{"formula": "trigonal CaGePd6", "sg": "P-3", "xc": "ML-DFT-r2SCAN", "plasma energy [eV]": 3.5}
{"formula": "rhombohedral ordered Rh2Sb0.8P0.2", "sg": "R-3m", "xc": "ML-DFT-r2SCAN", "plasma energy [eV]": 4.8}
{"formula": "trigonal HfFe3Al2", "sg": "P-3m1", "xc": "ML-DFT-r2SCAN", "plasma energy [eV]": 2.4}
{"formula": "tetragonal DyAu2Al2", "sg": "P4/nmm", "xc": "ML-DFT-r2SCAN", "plasma energy [eV]": 5.5}
{"formula": "Sr4PdIn2", "sg": "I4/mmm", "xc": "ML-DFT-r2SCAN", "plasma energy [eV]": 3.0}
{"formula": "orthorhombic CuPt2RhO6", "sg": "Cmmm", "xc": "ML-DFT-r2SCAN", "plasma energy [eV]": 2.1}
{"formula": "tetragonal Ac2OsCa6", "sg": "P-4m2", "xc": "ML-DFT-r2SCAN", "plasma energy [eV]": 1.8}
{"formula": "monoclinic SrIr4Ge2", "sg": "P2/m", "xc": "ML-DFT-r2SCAN", "plasma energy [eV]": 3.7}
{"formula": "orthorhombic Al4Cd3InSnPd6", "sg": "Amm2", "xc": "ML-DFT-r2SCAN", "plasma energy [eV]": 5.1}
{"formula": "Cs3Ru2OCl10", "sg": "I4/mmm", "xc": "ML-r²SCAN+rVV10", "plasma energy [eV]": 0.7}
{"formula": "orthorhombic Ca4ZnGa3", "sg": "Pmm2", "xc": "ML-DFT-r2SCAN", "plasma energy [eV]": 3.6}
{"formula": "Sc2IrGe2", "sg": "C2/m", "xc": "ML-DFT-r2SCAN", "plasma energy [eV]": 2.8}
{"formula": "Ba2Zr13Cu6P18", "sg": "Pmm2", "xc": "ML-DFT-r2SCAN", "plasma energy [eV]": 2.8}
{"formula": "orthorhombic KRhUP3", "sg": "Cmcm", "xc": "ML-DFT-r2SCAN", "plasma energy [eV]": 2.2}
{"formula": "Ba4Y6Ga7Hg", "sg": "I4mm", "xc": "ML-DFT-r2SCAN", "plasma energy [eV]": 2.1}
{"formula": "trigonal Mg2Ag5PtAu12", "sg": "P-31m", "xc": "ML-DFT-r2SCAN", "plasma energy [eV]": 6.4}